At the ML-r2SCAN+rVV10 level, La4S (Pm-3m) shows an ε_2^inter(5 eV) of 4.05.